Values estimated by a neural network for real and hypothetical materials

According to ML-r²SCAN, a neutral O vacancy in Lu2Hf2O7 (Fd-3m) (O-rich) has an E_form of 5.79 eV.

According to ML-r2SCAN+rVV10, a v_Ge (q = 0) center in orthorhombic GeSbS (P222_1) (Ge-rich growth conditions) has an E_form of 1.25 eV.

At the ML-r²SCAN level, a neutral O vacancy in Rh5Ru2O12 (P-1) (O-rich) shows an E_form of 3.26 eV.

At the ML-r²SCAN level, a v_Mn (q = 0) center in tetragonal MnLaAs2 (P4/mmm) (Mn-rich growth conditions) shows an E_form of 0.88 eV.